Machine-learning estimates, not calculations

With ML-HSE06, we obtain for the Ag_Si-Co_i pair in silicon a binding energy, neutral complex from neutral partners of 1.4 eV.